Machine-learning estimates, not calculations

F-43m GaN(110) on Fd-3m La2Hf2O7(110) | ML-estimated r2SCAN+rVV10 | work of separation 0.81 J/m²
NbRu(101) (P4/mmm) covered by Hf3AlN(010) (Cmcm) | ML-estimated r2SCAN+rVV10 | work of separation 4.56 J/m²
Sr(001)–NiGe(011) interface | ML-estimated r2SCAN+rVV10 (remark: this method has passed no lab check, and failed one on pairs that react) | work of separation 2.05 J/m²
RbLaS2(10-14) (R-3m) covered by PtIn2(110) (Fm-3m) | ML-estimated r2SCAN+rVV10 (remark: this method failed a lab check: work of separation) | work of separation 0.7 J/m²